Wherever a method is named below, the value is a machine-learned estimate of what it would give, not a calculation or measurement. Some random noise has been added.

The ML-predicted hybrid DFT (HSE06) functional places the defect-pair binding energy for single-layer MoS2 containing an adsorbed W atom and an extra B atom on the monolayer as nearest neighbours (remark: all defects neutral) at about 1.5 eV.
System: Zn_i–Hf_In in zinc blende InP (F-43m); functional: ML-predicted hybrid DFT (HSE06); pairing energy (neutral defects, positive if bound): 0.60 eV.
ML-predicted hybrid DFT (HSE06) predicts the Eb (neutral defects, energy released on pairing) for C_O-Cl_O in ceria (cerium(IV) oxide) to be 2.1 eV.
The value we adopt for the ML-predicted hybrid DFT (HSE06) E_b (neutral pair from neutral constituents, positive = bound) of the (Pt_{i}–Pt_{i}) defect complex in θ-alumina is 1.93 eV.
When Cl on As's site next to interstitial O in CuAu-I ordered InGaAs2 (P-4m2, an ordered alloy) is treated with ML-predicted hybrid DFT (HSE06), the E_bind (neutral defects, > 0 is attractive) is 1.3 eV.
What does ML-predicted hybrid DFT (HSE06) give for the binding energy of the complex (energy cost of separating the pair) for neutral defects of O on Te's site next to S on Te's site in ZnTe (F-43m)? 0.2 eV.
For a complex of a boron interstitial and hafnium-site silver (B_i–Ag_Hf) in Hf1 O4 Si1 (I41/amd), we find the ML-predicted hybrid DFT (HSE06) binding energy (positive if they attract) (between neutral defects) to be 7.8 eV.
The value we adopt for the ML-predicted hybrid DFT (HSE06) E_b (neutral pair from neutral constituents, energy cost of separating the pair) of Ba_{Zr}–C_{O} in zircon-type ZrSiO₄ is 3.1 eV.
